- monolayer MoSi2N4 on IrTe2: ML-r²SCAN+rVV10 unrelaxed work of adhesion 0.29 J/m²
- β-Ga2O3/β-Ga0.5Al1.5O3 heterojunction (substrate: β-Ga2O3(001)): an ML model of a dielectric-dependent hybrid+SOC (remark: this method failed a lab check) VBM of β-Ga2O3 relative to β-Al1.5Ga0.5O3 0.28 eV
- ZrGeTe4 (space group Cmc2_1, #36), F-for-Te substitution (F_Te), in the growth that favours it most: ML-r²SCAN+rVV10 with HSE06 band edges (remark: further charges may be stable) formation energy ΔEf with the Fermi level at the center of the bandgap 1.43 eV
- film of YH2 on Cd2SeTe(001): ML-DFT-r2SCAN interface energy E_int -1.03 J/m²
- amorphous Se-Si-Ge-Ga (13 at.% Si, 11 at.% Ge and 3 at.% Ga, balance Se): ML-r²SCAN+D3 (remark: a learned potential made the glass) estimated bandgap without tail states 1.82 eV
- InCa3P3 (space group P6_3/m, #176), (11-20) slab: ML-DFT-r2SCAN ionization energy 3.79 eV
- β-Al0.25In0.25Ga1.5O3/β-Ga1.5Al0.5O3 heterojunction (substrate: β-AlGaO3(−201)): an ML model of a dielectric-dependent hybrid+SOC (remark: this method failed a lab check) VBM of β-Al0.25In0.25Ga1.5O3 relative to β-Al0.5Ga1.5O3 0.22 eV
- amorphous Ti-La-O (cation ratio Ti:La = 87:13): ML-r²SCAN+rVV10 (remark: a learned potential made the glass) mass density 4.34 g/cm^3
- Cs2PbIrCl8 (space group P2/m): ML-r²SCAN+rVV10 estimated bandgap energy 0.12 eV
- Nb2Sr4O9 (space group P6_3/m, #176), Cl-for-O substitution (Cl_O): ML-r²SCAN with HSE06 band edges (remark: further charges may be stable) (1+/0) donor level above the valence band 3.94 eV
- C6H6N10O10 (space group P2_1/c, #14): ML-r²SCAN+rVV10, averaged at 300 K average hole effective mass 11.3 mₑ
- Ca2PdAl12 (space group P4/nbm), (110) surface: ML-RPBE ΔE_O (RPBE) -1.94 eV